Estimates from a network trained on simulations for real and hypothetical materials (not first-principles results).

Sc4RhZn3 [Pmmm, #47], (102)-oriented surface by ML-RPBE -> RPBE adsorption energy of OOH 1.6 eV
amorphous Mg65Cu24As11 oxide by ML-HSE (remark: a learned potential made the glass) -> predicted band gap including tail states 4.1 eV
glassy As-Te (47 at.% Te, balance As) by ML-r2SCAN+D3 (remark: a learned potential made the glass) -> energy of formation 0.1 eV/atom
single-layer SnS contacted by AuIn2(111) by ML-r2SCAN+rVV10 -> work of separation without relaxation 0.6 J m-2
Rh2CrF9 [P-3m1, #164] by ML-r2SCAN+U -> electron effective mass m* 2.4 m_e
Li3Cd20VSe24 [R3, #146] by ML-r2SCAN+rVV10 -> effective mass (holes) 1.7 m_e
amorphous Ge32Al9S59 by ML-r2SCAN+D3 (remark: a learned potential made the glass) -> predicted gap without tail states 2.2 eV
glassy Te-Ge-Ga (23 at.% Ge and 14 at.% Ga, balance Te) by an ML model of a learned potential -> dens. 5.3 g/cc
BaNi3Se4 [P-1, #2] by ML-r2SCAN+rVV10 -> effective mass (holes) 1.3 m_e
cubic Mo(111) contact on orthorhombic OsP2(010) by ML-r2SCAN+rVV10 with HSE06 band edges (remark: this method failed a lab check) -> electron injection barrier 0.2 eV
ZrGa on a H-terminated diamond(001) substrate by ML-r²SCAN -> γ_int 1.8 J m-2
Mn3SbTe2 [Cm, #8] by ML-r²SCAN (remark: without LO-TO splitting) -> ω_max(Γ) 201 cm^-1